Machine-learning estimates for materials that may not exist (not calculations):

Compound	Functional	Remark	ε(0)
melt-quenched amorphous As13Sb30Te8Se49 (at.%)	ML-r2SCAN	a learned potential made the glass	25.4
melt-quenched amorphous Si0.88Zr0.12O1.83N0.12	ML-r2SCAN	a learned potential made the glass	4.95
amorphous N45Cu28Al27 oxide	ML-r2SCAN	a learned potential made the glass	8.0
melt-quenched amorphous Zr44Te56 (at.%)	ML-r2SCAN	a learned potential made the glass	20.1
melt-quenched amorphous TiO2–K2O–B2O3 (65.8 mol% TiO2, 21.5 mol% K2O, 12.8 mol% B2O3)	ML-r2SCAN	a learned potential made the glass	12.7
melt-quenched amorphous Hf0.65La0.35O1.49N0.22	ML-r2SCAN	a learned potential made the glass	22.4
melt-quenched amorphous Si57N43 (ρ = 2.428 g/cm³)	ML-r2SCAN	a learned potential made the glass	10.6
amorphous Hf47Zn26In27 oxide	ML-r2SCAN	a learned potential made the glass	17.5
amorphous Ge36Te62S2	ML-r2SCAN	a learned potential made the glass	27.8
melt-quenched amorphous P85N6H9 (at.%, ρ = 2.346 g/cm³)	ML-r2SCAN	a learned potential made the glass	15.4
amorphous Y76Si24 oxide	ML-r2SCAN	a learned potential made the glass	15.1
melt-quenched amorphous Si0.67Ta0.26Zn0.07O1.71N0.23	ML-r2SCAN	a learned potential made the glass	7.19
melt-quenched amorphous Ta2O5–SiO2–HfO2 (43.9 mol% Ta2O5, 38.8 mol% SiO2, 17.3 mol% HfO2)	ML-r2SCAN	a learned potential made the glass	12.5
amorphous Ge14S86	ML-r2SCAN	a learned potential made the glass	5.02
amorphous Sb41Ge25Se34	ML-r2SCAN	a learned potential made the glass	29.8
amorphous Ge27Ga8Te39S26	ML-r2SCAN	a learned potential made the glass	18.6
melt-quenched amorphous Ge0.7Al0.22Ti0.08O0.91N0.66	ML-r2SCAN	a learned potential made the glass	10.6
melt-quenched amorphous SiO2–ZrO2–TiO2 (58 mol% SiO2, 36 mol% ZrO2, 6 mol% TiO2)	ML-r2SCAN	a learned potential made the glass	8.6
melt-quenched amorphous In8Sb35Te17Se40 (at.%)	ML-r2SCAN	a learned potential made the glass	35.1
melt-quenched amorphous Ta2O5–SrO (70.9 mol% Ta2O5, 29.1 mol% SrO)	ML-r2SCAN	a learned potential made the glass	17.8
melt-quenched amorphous Fe23Ge28Si22Te27 (at.%)	ML-r2SCAN	a learned potential made the glass	20.4
amorphous Hf66Ta34 oxide	ML-r2SCAN	a learned potential made the glass	19.0
melt-quenched amorphous Te0.67Si0.16Al0.17O1.35N0.38	ML-r2SCAN	a learned potential made the glass	15.2
melt-quenched amorphous SnO2–In2O3–ZnO–Ga2O3 (38.7 mol% SnO2, 16.1 mol% In2O3, 32.3 mol% ZnO, 12.9 mol% Ga2O3)	ML-r2SCAN	a learned potential made the glass	14.5